Estimates for ideal, clean interfaces

Q: What does estimated r2SCAN+rVV10 give for a film of Nb3Au(100) on Pt(111)?
A: The ideal work of separation is 5.14 J m⁻².

Task: estimate the estimated r2SCAN+rVV10 result for a film of ZnF2(110) on CrSi2(10-10).
Answer: ideal work of separation 1.35 J m⁻²

Q: What does estimated r2SCAN+rVV10 give for Im-3m Na(110) on Fd-3m LaRh2(110)?
A: The ideal work of separation is 1.24 J m⁻².

Q: What does estimated r2SCAN+rVV10 give for a film of Ir2Si(100) on Cr5B3(112)?
A: The ideal work of separation is 5.07 J m⁻².